Compound & Symmetry & Functional & Unscreened plasma frequency [eV] \\
\hline
Sr$_{2}$PdAu$_{3}$Sn$_{4}$ & P$\bar{4}$m2 & ML-DFT (r2SCAN) & 5.07 \\